Every entry in this file is a machine-learned estimate of what the listed functional would return, not a calculated or measured result. Some random noise has been added.

For the Na_i defect at the Si(111) face beneath a layer of Sb (remark: an idealized interface), the ML-predicted r2SCAN segregation energy (final minus initial energy as the dopant leaves the semiconductor interior for the best interface site) is about -2.53 eV.
Property: association energy (neutral pair from neutral constituents, energy released on pairing); system: Ni on Si's site next to interstitial Zr in diamond cubic Si (Fd-3m); ML-predicted HSE06 value: 1.96 eV.
The ML-predicted HSE06 result for the pair binding energy (energy released on pairing) for neutral defects of Zn on Al's site next to interstitial Mn in α-Al2O3 (R-3c) is 6.18 eV.
The ML-predicted r2SCAN data give the energy of segregation (dopant at the optimal interface site minus dopant in the semiconductor) for one N atom in place of a host Ge atom at the Ge(110) face beneath a layer of Ru2Si (Co2Si type) (remark: an idealized interface) as -1.5 eV.
At the ML-predicted r2SCAN level, the relaxed work of separation (cost per unit area of detaching the film, with the impurity on the more favourable face) for an overlayer of Co(0001) on TiC(110) (rock salt structure) with 13.3 atoms of Al per square nanometre at the buried interface (remark: not checked against measurements) is 3.6 J/m^2.
The ML-predicted r2SCAN number for the relaxed separation energy per unit area of the Sn(100)/GaN(10-10) (wurtzite structure) stack with 7.0 atoms/nm² of Zr between the layers (remark: not checked against measurements) is about 2.0 J/m^2.
Evaluating the binding energy (positive if they attract) (between neutral defects) for the Sn–F complex (Sn_Ge–F_i) in Ge with ML-predicted HSE06 gives about 0.5 eV.
Going by ML-predicted r2SCAN+rVV10, the relaxed work of separation (impurity left on the energetically preferred surface) for the Pd(001)/TaN-terminated TaN(10-11) (tungsten carbide structure) interface with 1.3e15 O atoms per square centimetre (remark: this method has passed no lab check, and failed one on pairs that react) should be 0.76 J/m^2.
Applied to the palladium-antimony pair (Pd_Si–Sb_Ge) in zinc-blende GeSi (F-43m, ordered alloy structure), ML-predicted HSE06 gives the binding energy for neutral pair from neutral constituents (positive = bound) as 1.6 eV.
